# Values estimated by a neural network for known or invented materials

## PbS(100) [Fm3̄m]/Nb₂O₅(100) [C2/c] interface
ML-r2SCAN+rVV10 results
remark: this method failed a lab check
work of separation: 0.54 J/m²

## Sc₂Ti₃Rh (space group P6₃/mmc, no. 194)
ML-DFT (r2SCAN) results
shear modulus: 41.6 GPa

## MgWO4 (space group I41/a), neutral Mg vacancy, Mg-rich
ML-DFT (r2SCAN) results
defect formation energy: 9.76 eV

## TbPtSn (101) surface (space group Pnma, no. 62)
ML-RPBE results
adsorption energy of N by RPBE: -0.11 eV

## a-BeMgO₂/GaN insulator-semiconductor interface
ML-r2SCAN with hybrid band edges results
remark: a learned potential made the glass; this method failed a lab check
electron barrier: 1.92 eV

## WTe₂(001) [Pmn2₁] contact to AlSb(110) [F4̄3m], coincidence cell 2
ML-r2SCAN+rVV10 with HSE06 band edges results
remark: this method failed a lab check
electron barrier: 0.96 eV

## CoZr₅N₆ (space group P3̄m1, no. 164)
ML-hybrid DFT (HSE06) results
estimated band gap: 0.00 eV

## SrMn2 (space group I41/amd)
ML-DFT (r2SCAN) results
plasma frequency: 1.97 eV

## Sc₆PtAu₅ (space group Immm, no. 71)
ML-DFT (r2SCAN) results
plasma frequency: 4.89 eV

## Ta5Y8 (space group R3m)
ML-DFT (r2SCAN) results
energy of formation: 0.13 eV/atom

## Ba10Nb12N19 (space group I4/m)
ML-DFT (r2SCAN) results
phonon-limited resistivity at 300 K: 122 μΩ cm

## Nb3Ir on SiGe(110)
ML-DFT (r2SCAN) results
interface energy: 0.61 J/m²